# Predictions of a model fitted to DFT for materials that may not exist (not first-principles results)

| Crystal | Space group | Case | Theory | Result |
|---|---|---|---|---|
| Sr₄Al₃Ir₂Pd₉Rh₆(010) surface | P1̄ | - | ML-RPBE | E_ads(H) from RPBE -0.54 eV |
| Gd3CrO6 | R-3 | (2-1-16) surface | ML-RPBE | E_ads(H) from RPBE -0.28 eV |
| CoSn(101̄0) surface | P6₃/mmc | - | ML-RPBE | E_ads(H) from RPBE -0.56 eV |
| Tm4Ga2Si2Ge3Pt3 | I-42m | (102) surface | ML-BEEF-vdW, on RPBE's structures | E_ads(O) from BEEF-vdW -1.81 eV |
| ScAl5O9 | C2/m | (001) surface | an ML model of the study of adsorption in HSE06+D4 (starting from r2SCAN's structures) | HSE06-D4 E_ad of F 0.87 eV |
| Sr2Mg4AgAu3 | P-4m2 | (112) surface | an ML model of the study of adsorption in HSE06+D4 (starting from r2SCAN's structures) | HSE06-D4 E_ad of H -0.42 eV |
| La₂PtCu(130) surface | Pmc2₁ | - | ML-RPBE | E_ads(H) from RPBE -0.56 eV |
| ZnAs(410) surface | Pnma | - | ML-r²SCAN | adsorption energy E_ads of H at the r2SCAN level 0.04 eV |
| SrSnSc₆(001) surface | P4/mmm | - | ML-RPBE | E_ads(H) from RPBE -0.70 eV |
| Y₁₄Zr₄TiAl₇Ga₁₄(105) surface | Immm | - | an ML model of the study of adsorption in HSE06+D4 (starting from r2SCAN+rVV10's structures) | HSE06-D4 E_ad of S -3.65 eV |
| Hf₂TiN₃(100) surface | Cm | - | an ML model of the study of adsorption in HSE06 (starting from r2SCAN's structures) | HSE06-calculated sulfur adsorption energy ΔE_S -1.93 eV |
| Er₂Mo₃Sn₄(100) surface | P2₁/c | - | ML-RPBE | E_ads(C) from RPBE 2.42 eV |
| Nb₅Pd₃B(101̄0) surface | P6₃/mcm | - | ML-RPBE | E_ads(O) from RPBE -2.28 eV |
| RuAlSb(110) surface | Cmce | - | ML-RPBE | RPBE-calculated adsorption energy E_ads for OH -0.65 eV |
| Ni₄Pd₃Cu(123̄2) surface | R3̄m | - | ML-RPBE | E_ads(N) from RPBE 0.05 eV |
| CsSi3BP4 | C2/m | (110) surface | an ML model of the study of adsorption in HSE06+D4 (starting from r2SCAN's structures) | HSE06-D4 E_ad of S -0.74 eV |
| CoNi2 | Immm | (110) surface | ML-r²SCAN | adsorption energy E_ads of O at the r2SCAN level -0.05 eV |
| LaCo₄In₆(110) surface | I4̄2m | - | ML-RPBE | E_ads(N) from RPBE -0.38 eV |
| AlInO₃(010) surface | Pnma | - | ML-r²SCAN | adsorption energy E_ads of N at the r2SCAN level 2.28 eV |
| GdMnNi₄(110) surface | F4̄3m | - | ML-RPBE | E_ads(S) from RPBE -2.59 eV |
| Mg₄Sc₂NbV₆N₃(010) surface | Cmmm | - | ML-r²SCAN | DFT-r2SCAN OH adsorption energy -1.77 eV |
| W₂MoMnB₄(122) surface | Pmm2 | - | ML-RPBE | E_ads(H) from RPBE -0.36 eV |
| Sc₂ZrTaN₅(0001) surface | P6₃/mmc | - | an ML model of the study of adsorption in HSE06 (starting from r2SCAN's structures) | HSE06-calculated oxygen adsorption energy ΔE_O 1.69 eV |
| FeSb₆Al₃(102̄) surface | P2₁/m | - | ML-RPBE | RPBE-calculated adsorption energy E_ads for OOH 3.04 eV |